{"formula": "TmIW2O8", "sg": "#82", "xc": "ML-r²SCAN", "remark": "4f levels left out", "predicted band gap [eV]": 1.67}
{"formula": "(110) Sc3ZrPd4SbTe3 surface", "sg": "#215", "xc": "ML-r²SCAN", "ionization energy [eV]": 3.87}
{"formula": "V9Hg2B16", "sg": "#166", "case": "boron diffusion via vacancies, path: the easiest", "xc": "ML-r²SCAN on a learned potential's paths", "diffusion energy barrier [eV]": 1.30}
{"formula": "CuPtAgIn", "sg": "#44", "xc": "ML-r²SCAN", "intraband plasma frequency [eV]": 7.21}
{"formula": "ZrSn15S32", "sg": "#166", "case": "V_Zr^{0} center, under zirconium-rich conditions", "xc": "ML-r²SCAN", "formation enthalpy [eV]": 8.04}
{"formula": "LiVRuSi", "sg": "#216", "case": "H_i center", "xc": "ML-HSE06", "remark": "further charges may be stable", "(+/0) level relative to the valence band maximum [eV]": 0.85}
{"formula": "Ca2HgNbO5F", "sg": "#7", "xc": "ML-r²SCAN", "total (electronic + ionic) dielectric constant": 18.1}
{"formula": "zinc aluminum selenide", "sg": "#5", "xc": "ML-r²SCAN and r²SCAN+rVV10", "ε_inf": 5.70}
{"formula": "(001) V2Cu3Pt3S6O5 surface", "sg": "#44", "xc": "ML-r²SCAN+U", "surface energy [J/m^2]": 0.48}
{"formula": "BaSe4O9", "sg": "#15", "xc": "ML-r²SCAN", "G [GPa]": 14.3}
{"formula": "RbKBa5Nb8O26", "sg": "#44", "xc": "ML-r²SCAN", "effective mass (holes) [m_e]": 3.00}
{"formula": "glassy Al2O3–SiO2–Ta2O5 (60.3 mol% Al2O3, 27.6 mol% SiO2, 12.1 mol% Ta2O5)", "xc": "an ML model of a learned potential", "mass per unit volume [g cm⁻³]": 3.69}
{"formula": "Zr3Ga2 contact on N-terminated diamond(100)", "xc": "ML-r²SCAN", "interfacial energy per unit area (γ_int) [J/m^2]": 1.61}
{"formula": "Mg5Ta4O15", "sg": "#150", "xc": "ML-r²SCAN", "G [GPa]": 88}
{"formula": "Zn4MnTe4Se", "sg": "#82", "xc": "ML-r²SCAN", "G [GPa]": 22.3}
{"formula": "glassy SiO2–Na2O–MgO (65.5 mol% SiO2, 19 mol% Na2O, 15.5 mol% MgO)", "xc": "ML-r²SCAN with HSE06's shift", "remark": "a learned potential made the glass; this method failed a lab check", "predicted Tauc optical gap [eV]": 5.72}
{"formula": "glassy TiO2–BaO (62 mol% TiO2, 38 mol% BaO)", "xc": "ML-r²SCAN with HSE06's shift", "remark": "a learned potential made the glass; this method failed a lab check", "predicted Tauc optical gap [eV]": 4.53}
{"formula": "Al3Ni4Sn2", "sg": "#225", "xc": "ML-r²SCAN", "K0 [GPa]": 134}
{"formula": "Zn3GaNi4Ge", "sg": "#6", "xc": "ML-r²SCAN", "predicted band gap [eV]": 0.00}
{"formula": "Al3NiPdAuZn3", "sg": "#174", "xc": "ML-r²SCAN", "K0 [GPa]": 129}
{"formula": "HgZn4Se5", "sg": "#119", "xc": "ML-r²SCAN", "isotropic average of the lattice thermal conductivity tensor at room temperature without isotopic disorder (phonon Boltzmann equation, r2SCAN meta-GGA) [W/mK]": 2.73}
{"formula": "amorphous W80Ti20 oxynitride with 47% N", "xc": "ML-r²SCAN+rVV10", "remark": "a learned potential made the glass", "Young's modulus [GPa]": 108}
{"formula": "glassy TiO2–Lu2O3–MgO (81.4 mol% TiO2, 13 mol% Lu2O3, 5.6 mol% MgO)", "xc": "ML-r²SCAN+rVV10", "remark": "a learned potential made the glass", "density (d) [g cm⁻³]": 5.28}
{"formula": "Cs2SrPuO4", "sg": "#10", "xc": "ML-r²SCAN", "predicted band gap [eV]": 1.03}